Estimates for ideal, clean interfaces

compound  theory  remark  work of separation [J/m²]
YPd3(100) (Pm-3m)/AlInAs2(001) (P-4m2) [zincblende (100)]  surrogate r2SCAN+rVV10  this method failed a lab check: work of separation  2.04
Au(001)/baddeleyite-structured ZrO2(001) interface  surrogate r2SCAN+rVV10  this method failed a lab check: a work of adhesion's change between two substrates  0.86
Pm-3m VTc(110) on P63/mcm Ti5Si3(10-10)  surrogate r2SCAN+rVV10  -  5.48
AlGaN2(010) (Pmc21) [wurtzite (10-10)]/Ca2GeO4(010) (Pnma)  surrogate r2SCAN+rVV10  -  1.43